These calculated values have been blurred a little, so none is exact

| compound | symmetry | system | functional | remark | result |
|---|---|---|---|---|---|
| In2O3 | Ia-3 | interstitial He atoms in the 0 charge state, bixbyite | approximate r2SCAN | - | activation energy for migration (in all three dimensions) 0.47 eV |
| bulk 2H-WS2 | - | Sn_i, q = +2 | approximate HSE06 | r2SCAN's barrier changed by -0.31 eV from the smaller supercell to the larger, so it may not be converged in the cell's size | migration enthalpy (within the (0 0 1) plane) 1.13 eV |
| Y2O3 | - | interstitial Fe atom carrying total charge 0, bixbyite, unpaired electrons: 2 | approximate r2SCAN | - | migration energy (in all three dimensions) 0.88 eV |
| ZnO | P63mc | Fe on interstitial sites, q = +3, wurtzite, unpaired electrons: 5 | approximate r2SCAN | In r2SCAN a form with the displaced host atom further from the guest, or the host further rearranged, lies up to 0.3 eV below the lowest compact form | energy barrier for diffusion (excluding formation) (within the (0 0 1) plane) 0.84 eV |
| ZnS | - | Mn(i)^+2, zinc-blende, unpaired electrons: 5 | approximate r2SCAN | - | migration barrier (in all three dimensions) 1.07 eV |
| LaAlO3 | - | +2 state of Cr atom at an interstitial site, rhombohedral, unpaired electrons: 4 | approximate HSE06 | - | migration barrier (in all three dimensions) 1.29 eV |
| TiO2 | - | +3 state of mobile interstitial B, rutile | approximate r2SCAN | - | migration barrier (along [0 0 1]) 0.71 eV |
| Sc2O3 | Ia-3 | He on interstitial sites in the 0 charge state, bixbyite | approximate r2SCAN | - | migration barrier (in all three dimensions) 1.16 eV |